formula; symmetry; method; hole density-of-states effective mass [mₑ]
Ta2PaCa6K9Te18; C2/m; ML-r²SCAN+rVV10; 2.53